Rough figures, taken from calculations and perturbed at random

Formula  Symmetry  System  Functional  Remark  Result
diamond cubic Si  Fd-3m  nearest-neighbor pair of Sb at a Si site and P at a Si site  approximate HSE06  -  thermodynamic charge transition level (+1/0) from the valence band 1.16 eV
monoclinic HfO2  -  substitutional S on the O site in the first coordination shell of the F_O substitutional defect  approximate HSE06  F_O–S_O(+7) is lower with its parts further apart; F_O–S_O(+7) may not be converged; F_O–S_O(+5) may not be converged; a level of F_O–S_O may be missing  transition level above valence band (+7/+5) 0.7 eV
4H-SiC  -  complex of Mg at a site normally held by Si and substitutional B on the Si site at nearest-neighbour separation  approximate HSE06  B_Si–Mg_Si can rearrange into a lower defect  ε(0/-1) − E_V 1.05 eV
monoclinic ZrO2  P21/c  Nb on the Zr sublattice next to the Y_Zr substitutional defect  approximate HSE06  -  E(-1/-2) − E_VBM 4.33 eV
zinc-blende InP  -  arsenic substituting for indium  approximate HSE06  -  +1/0 ionization level above the VBM 0.76 eV